At the ML-DFT (r2SCAN) level, the (331) surface of ZnTiPt2 (Fm-3m) shows a surface energy γ of 1.50 J m-2.

At the ML-DFT (r2SCAN) level, the tetragonal sodium cobalt pyrophosphate(0 0 1) surface shows a surface energy γ of 0.53 J m-2.

According to ML-DFT (r2SCAN), the SrAu4In2Al(10-17) surface (R-3m, No. 166) has a surface energy γ of 0.68 J m-2.

At the ML-DFT (r2SCAN) level, the (21-30) surface of SrNb4O11 (P6322) shows a surface energy γ of 0.98 J m-2.